Task: estimate the ML-r2SCAN+rVV10 with HSE06 band edges result for Pd(Cd) in Cd4TeSe2S (I-42m) (in the growth that favours it most) (remark: further charges may be stable).
Answer: defect formation energy E^f for a mid-gap Fermi level 1.52 eV

Q: What does an ML model of the study of a defect (r2SCAN+rVV10, against HSE06's band edges) give for Sb(i) in ordered In0.875Al0.125As (F-43m) (remark: further charges may be stable)?
A: The ΔHf of the defect at EF = E_VBM + Eg/2 in its most favorable growth limit is 2.96 eV.

Q: What does ML-r2SCAN with HSE06 band edges give for Zn(O) in VGa4As3O16 (P3121) (in the growth that favours it most) (remark: further charges may be stable)?
A: The defect formation energy E^f for a mid-gap Fermi level is 2.79 eV.

Q: What does ML-r2SCAN with HSE06 band edges give for Mn on Al's site in CuAl3P2Se2 (P-4m2) (in the growth that favours it most) (remark: further charges may be stable)?
A: The defect formation energy E^f for a mid-gap Fermi level is 0.42 eV.

Task: estimate the ML-r2SCAN with HSE06 band edges result for O(i) in MgHfO3 (C2/c) (in the growth that favours it most) (remark: further charges may be stable).
Answer: defect formation energy E^f for a mid-gap Fermi level 1.81 eV

Task: estimate the ML-r2SCAN+rVV10 with HSE06 band edges result for Fe(Te) in AgZnGaTe3 (Cm) (in the growth that favours it most) (remark: further charges may be stable).
Answer: defect formation energy E^f for a mid-gap Fermi level 2.10 eV

Q: What does ML-r2SCAN with HSE06 band edges give for Ag(Ga) in ordered Ga0.75Al0.25P (P-43m) (in the growth that favours it most) (remark: further charges may be stable)?
A: The defect formation energy E^f for a mid-gap Fermi level is 1.50 eV.

Task: estimate the ML-r2SCAN with HSE06 band edges result for La(Sr) in SrHfN2 (P4/nmm) (in the growth that favours it most) (remark: further charges may be stable).
Answer: defect formation energy E^f for a mid-gap Fermi level -0.79 eV

Task: estimate the ML-r2SCAN with HSE06 band edges result for V(Mg) in Lu2Mg4Ag2WS10 (P1) (in the growth that favours it most) (remark: further charges may be stable).
Answer: defect formation energy E^f for a mid-gap Fermi level 0.51 eV

Q: What does ML-r2SCAN with HSE06 band edges give for F(Se) in ZnGa2Se4 (I-4) (in the growth that favours it most) (remark: further charges may be stable)?
A: The defect formation energy E^f for a mid-gap Fermi level is 1.39 eV.

Q: What does ML-r2SCAN+rVV10 with HSE06 band edges give for Zn(i) in LaAs2 (P21/c) (in the growth that favours it most) (remark: further charges may be stable)?
A: The defect formation energy E^f for a mid-gap Fermi level is 1.87 eV.

Task: estimate the ML-r2SCAN with HSE06 band edges result for Na(In) in Cs2NaInF6 (Fm-3m) (in the growth that favours it most) (remark: further charges may be stable).
Answer: defect formation energy E^f for a mid-gap Fermi level -0.24 eV